Surrogate-model predictions

Formula	Symmetry	System	Theory	Remark	Result
3C-SiC	F-43m	La at a site normally held by C directly beside a single O atom replacing C	ML-estimated HSE06	shallow levels aren't counted	+2/+1 level, VBM-referenced 0.96 eV
monoclinic HfO2	P21/c	nearest-neighbor pair of a nitrogen interstitial and copper substituting for hafnium	ML-HSE06	-	binding energy (positive if they attract) (Cu_Hf(0) + N_i(+2) → Cu_Hf–N_i(+2)) 2.53 eV